Surrogate-model predictions

{"compound": "ZB indium phosphide", "system": "defect pair of a sodium substitutional on indium and a carbon substitutional on phosphorus (Na(In)–C(P))", "method": "ML-hybrid DFT (HSE06)", "E_bind (E_F at the CBM, energy released on pairing) [eV]": -0.69}